Predictions of a model fitted to DFT for known or invented materials (not simulated directly):

crystal  space group  functional  hydrostatic bulk modulus [GPa]
Ni₃AuZn₂  P4/mmm, no. 123  ML-r²SCAN  173
Ti10AuSb5  I422  ML-r²SCAN  128
Zr3TaO  Pm-3m  ML-r²SCAN  157
Er₄InGaSi₄  P3m1, no. 156  ML-r²SCAN  83
Sr₂YSnS₄F₃  Pnma, no. 62  ML-r²SCAN  55
Ti₂Co₆CuPd₃  P4/mmm, no. 123  ML-r²SCAN  181
Cd3CuNi28Bi8  R-3m  ML-r²SCAN  128
Sc₃VCdFe₆  I4mm, no. 107  ML-r²SCAN  93
Ca2RuRhO6  P21/m  ML-r2SCAN+U  185
Y₂MgAl₄Zn₃Ge₂  P6̄m2, no. 187  ML-r²SCAN  80
KRbSm2S4  P63/mmc  ML-r2SCAN+rVV10  45
BaMgPd₄Sn₂  R3̄m, no. 166  ML-r²SCAN  71
barium aluminum oxide  Imma, no. 74  ML-r2SCAN+U  127
W₃GeSe₂S₆  P3m1, no. 156  ML-r2SCAN+rVV10  34
C10H12Se3  C2/m  ML-r2SCAN+rVV10  13
Nb2ReRu  Fm-3m  ML-r²SCAN  266